Surrogate-model predictions

Rh2O3 (100) deposited on 4H SiC (11-20) was studied in ML-predicted r2SCAN+rVV10, where its work of separation equals 4.1 J/m². Within ML-predicted r2SCAN+rVV10, InSe (0001) (P6_3/mmc) deposited on SnS (100) is found to have a work of separation of 0.3 J/m². Within ML-predicted r2SCAN+rVV10, KMgF3 (100) deposited on PbSe (100) is found to have a work of separation of 0.4 J/m². Ni2Ge (001) deposited on WB2 (0001) was studied in ML-predicted r2SCAN+rVV10, where its work of separation equals 5 J/m². HfB12 (110) deposited on ScTaO4 (110) was studied in ML-predicted r2SCAN+rVV10 (remark: this method failed a lab check: work of separation), where its work of separation equals 2.2 J/m². monoclinic MoO2 (10-1) deposited on MoC (10-10) was studied in ML-predicted r2SCAN+rVV10, where its work of separation equals 2 J/m². Within ML-predicted r2SCAN+rVV10, YB4 (100) deposited on MnIr (110) is found to have a work of separation of 3.4 J/m². Within ML-predicted r2SCAN+rVV10, the BaWO4 (101)–In (101) interface (remark: this method failed a lab check: a work of adhesion's change between two substrates) is found to have a work of separation of 0.4 J/m². MoP (0001) deposited on Pd2Ge (11-21) was studied in ML-predicted r2SCAN+rVV10, where its work of separation equals 3.8 J/m². Pbam Ru5Si3(010) on P4/mmm NbIr(100) was studied in ML-predicted r2SCAN+rVV10, where its work of separation equals 4.8 J/m². Within ML-predicted r2SCAN+rVV10, LiZn (100) deposited on CrSi2 (10-10) (remark: this method failed a lab check: work of separation) is found to have a work of separation of 2.7 J/m². Zn (0001) deposited on W2C (010) was studied in ML-predicted r2SCAN+rVV10, where its work of separation equals 3.2 J/m². CaTi2O4 (010) deposited on SrMg (100) was studied in ML-predicted r2SCAN+rVV10, where its work of separation equals 1.8 J/m². Within ML-predicted r2SCAN+rVV10, Im-3m Fe(110) on P63/mmc Ta2AlC(0001) is found to have a work of separation of 5.3 J/m². Cu2GeTe3 (010) deposited on PtCoO2 (01-12) was studied in ML-predicted r2SCAN+rVV10, where its work of separation equals 1.2 J/m². Cmcm CaTi2O4(001) on Fm-3m InTe(100) was studied in ML-predicted r2SCAN+rVV10, where its work of separation equals 1.3 J/m². Within ML-predicted r2SCAN+rVV10, HfSi2 (021) deposited on CrSb (0001) is found to have a work of separation of 2.7 J/m². Pd7Se2 (001) deposited on YGe3 (010) was studied in ML-predicted r2SCAN+rVV10, where its work of separation equals 3.7 J/m². Within ML-predicted r2SCAN+rVV10, Ti2AlC (0001) deposited on Rb2O (110) (remark: this method failed a lab check: work of separation) is found to have a work of separation of 2 J/m². Within ML-predicted r2SCAN+rVV10, δ-NbN (100) deposited on TaAs2 (20-1) is found to have a work of separation of 1.6 J/m². ScS (100) deposited on Na2Te (111) was studied in ML-predicted r2SCAN+rVV10 (remark: this method failed a lab check: work of separation), where its work of separation equals 0.2 J/m². I4/mcm Pt3Ge(101) on Pm-3m CoAl(100) was studied in ML-predicted r2SCAN+rVV10, where its work of separation equals 4.4 J/m². P63/mmc Ti2AlC(0001) on P212121 BeO2H2(011) was studied in ML-predicted r2SCAN+rVV10 (remark: this method failed a lab check: work of separation), where its work of separation equals 1.7 J/m². P42/mnm Bi2MgO6(110) on Pbam Ca2SnO4(101) was studied in ML-predicted r2SCAN+rVV10, where its work of separation equals 1.7 J/m². Within ML-predicted r2SCAN+rVV10, P42/mnm GeO2(101) on R-3m Ca2AsI(0001) is found to have a work of separation of 0.3 J/m². Within ML-predicted r2SCAN+rVV10, NiAs (10-11) deposited on Rh2P (111) is found to have a work of separation of 2.6 J/m². Within ML-predicted r2SCAN+rVV10, Pbca ZnSb(010) on Fm-3m CaS(100) is found to have a work of separation of 0.4 J/m². ZrAl3 (001) deposited on FePt (100) was studied in ML-predicted r2SCAN+rVV10, where its work of separation equals 4.3 J/m². Within ML-predicted r2SCAN+rVV10, the MoN (10−10)–Rh (111) interface (remark: this method has passed no lab check, and failed one on pairs that react) is found to have a work of separation of 3.4 J/m². Within ML-predicted r2SCAN+rVV10, Cs (111) deposited on WS2 (0001) (remark: this method failed a lab check: work of separation) is found to have a work of separation of 0.6 J/m². Within ML-predicted r2SCAN+rVV10, Fm-3m CaSe(100) on P42/mnm MgTa2O6(100) is found to have a work of separation of 0.5 J/m². Sn (100) deposited on HfSi2 (010) was studied in ML-predicted r2SCAN+rVV10, where its work of separation equals 2.2 J/m².